Surrogate-model predictions for materials that may not exist (not calculations):

Q: What does ML-r2SCAN+U+rVV10 give for Cs2PuBr6 (Fm-3m)?
A: The electron band mass is 9.3 mₑ.

Q: What does ML-HSE give for the (10-11) surface of Sr6GaN5 (P63/mcm) (from the bulk band edges)?
A: The VBM depth below vacuum is 2.71 eV.

Task: estimate the ML-r2SCAN with HSE06's shift result for amorphous B57P43 oxide (remark: a learned potential made the glass; this method failed a lab check).
Answer: predicted Tauc-plot optical bandgap 7.63 eV

Q: What does ML-r²SCAN give for a dilute Ga impurity in Zr (P63/mmc)?
A: The solution energy E_sol (elemental solute reference) is -0.88 eV.

Q: What does ML-r2SCAN+rVV10 give for CaY2Se4 (P2/m)?
A: The bulk modulus K is 47.7 GPa.

Task: estimate the ML-r²SCAN result for Y2SiPbI2O12 (Pbcm).
Answer: bulk modulus K 103 GPa

Q: What does ML-r2SCAN+rVV10 give for Ba6SrCuSn8O24 (Cm)?
A: The predicted bandgap energy is 0.90 eV.

Task: estimate the ML-HSE result for the (001) surface of Hf3UPbS3O19 (Fmm2) (from the bulk band edges).
Answer: VBM depth below vacuum 8.71 eV

Q: What does ML-r2SCAN+rVV10 with HSE06 band edges give for P21 HZO (001) [ferroelectric hafnia (100)]/Fm-3m tin telluride (100)?
A: The barrier height for holes going from HfZrO4 to SnTe is -4.42 eV.

Q: What does ML-r²SCAN give for LiCd3Ag2MoIr (Cm)?
A: The plasma energy is 3.86 eV.

Task: estimate the ML-r²SCAN result for Cd4SeS3 (Pmn21).
Answer: m_h* 1.09 mₑ

Q: What does ML-r2SCAN with hybrid band edges give for a film of Mg0.6Y0.4O1.03N0.11 on 3C-SiC (remark: a learned potential made the glass; this method failed a lab check)?
A: The barrier height for electrons going from 3C-SiC to Mg0.6Y0.4O1.03N0.11 is 2.19 eV.

Task: estimate the ML-r2SCAN with HSE06 band edges result for La5Si3 on β-Ga2O3(-201) (remark: this method failed a lab check).
Answer: electron injection barrier -0.26 eV

Task: estimate the ML-r²SCAN result for Y2V2Ni2N2O15 (P-1).
Answer: electron band mass 12.9 mₑ

Q: What does an ML model of the study of adsorption in HSE06 (starting from r2SCAN's structures) give for the (001) surface of Dy5S7 (C2/m)?
A: The ΔE_ads(HCOO) at the HSE06 level is -2.76 eV.

Task: estimate the ML-HSE06 + spin-orbit coupling result for the interface of gallium arsenide with Al0.6875Ga0.3125As0.75Sb0.25 on a (001) GaAs substrate (remark: this method failed a lab check).
Answer: barrier height for electrons going from GaAs to Al0.6875Ga0.3125As0.75Sb0.25 0.18 eV

Q: What does ML-r²SCAN give for Ru3Ag (Pm-3m)?
A: The average linear thermal expansivity at T = 300 K is 10.0 ×10⁻⁶ K⁻¹.

Task: estimate the ML-r2SCAN with HSE06 band edges result for a La4Rh3 contact to aluminum phosphide (001) (remark: this method failed a lab check).
Answer: electron injection barrier 0.30 eV

Task: estimate the ML-r2SCAN+rVV10 result for Nb$_{20.9}$Ti$_{9}$O$_{70.1}$ glass (remark: a learned potential made the glass).
Answer: density 4.21 g cm⁻³

Q: What does ML-r²SCAN give for (Bi2O3)0.389(PbO)0.444(TiO2)0.167 glass (remark: a learned potential made the glass)?
A: The static k value is 23.0.

Task: estimate the ML-r2SCAN+U and HSE06 result for SrZnNiF6 (P-31c).
Answer: electronic part of the relative permittivity (ε_el) 2.12

Q: What does ML-r2SCAN with HSE06's shift give for As7Sb29Te64 glass (remark: a learned potential made the glass; this method failed a lab check)?
A: The predicted Tauc-plot optical bandgap is 0.61 eV.

Task: estimate the ML-r²SCAN result for Ca4Ce3PuN8 (R-3m).
Answer: electron band mass 18.0 mₑ

Task: estimate the ML-r²SCAN result for Ra/Zr site exchange in Ra2Zr7O16 (R-3) (charge: 0).
Answer: total energy change on exchanging the positions of two nearby atoms 3.75 eV

Q: What does ML-r2SCAN+rVV10 with HSE06 band edges give for the P6/mmm zirconium diboride (10-11)/Fd-3m calcium pyroniobate (110) contact (remark: this method failed a lab check)?
A: The electron injection barrier is 0.55 eV.

Task: estimate the ML-r²SCAN result for Ho2Ni2Sn (Cmmm).
Answer: formation energy -0.62 eV per atom

Task: estimate the ML-GGA-PBEsol result for YAl2Ni6Sn2 (P3).
Answer: formation energy -0.45 eV per atom

Q: What does ML-r2SCAN+rVV10 give for KGaSe5 (C2/c)?
A: The modulus of elasticity in shear is 8.9 GPa.

Task: estimate the ML-r²SCAN result for amorphous Sn53Si28Zn19 oxide (remark: a learned potential made the glass).
Answer: static k value 11.1

Task: estimate the ML-r2SCAN+rVV10 result for Pna21 zinc silicon nitride (010) on a P6322 SrTa4O11 (11-20) substrate (remark: this method failed a lab check).
Answer: work of separation per unit area 1.77 J/m^2

Task: estimate the ML-r²SCAN result for CsBaAlH6 (P3m1).
Answer: m_h* 1.32 mₑ

Q: What does ML-r²SCAN give for Fe2O (P-62m)?
A: The electron-phonon resistivity at 300 K is 62 μΩ cm.